Pd5TlSe (P4/mmm, No. 123) by ML-r2SCAN meta-GGA => compression modulus 139 GPa
ScNiPdSn (F-43m) by ML-r2SCAN meta-GGA => compression modulus 138 GPa
Pt2HgBi (P-6m2, No. 187) by ML-r²SCAN+rVV10 => compression modulus 132 GPa
La2Sc6Nb2BiSeO8 (P3m1, No. 156) by ML-r2SCAN meta-GGA => compression modulus 134 GPa
Cs7TaP4 (Pmn21) by ML-r2SCAN meta-GGA => compression modulus 15 GPa
Zr3ZnGe2 (Fd-3m, No. 227) by ML-r2SCAN meta-GGA => compression modulus 119 GPa
HfIr4In (P4/mmm) by ML-r2SCAN meta-GGA => compression modulus 249 GPa
Ca7Ni3Ag3Au3 (Pmm2, No. 25) by ML-r2SCAN meta-GGA => compression modulus 52 GPa
Ta4Zr12C15 (P3m1, No. 156) by ML-r2SCAN meta-GGA => compression modulus 243 GPa
Mg11As4Se5 (C2/m) by ML-r²SCAN+rVV10 => compression modulus 51 GPa
Cs2(NO3)(N3) (R3m, No. 160) by ML-r²SCAN+rVV10 => compression modulus 22 GPa
VSe3 (P63mc, No. 186) by ML-r²SCAN+rVV10 => compression modulus 37 GPa
KLiCaS2 (P4, No. 75) by ML-r²SCAN+rVV10 => compression modulus 39 GPa
Ba6Sr2CaTi6O21 (Ibam, No. 72) by ML-r²SCAN+D4 => compression modulus 137 GPa
ScMo2N3 (C2/m, No. 12) by ML-DFT (PBEsol) => compression modulus 307 GPa
CoSiO3 (C2/c) by ML-r2SCAN meta-GGA => compression modulus 124 GPa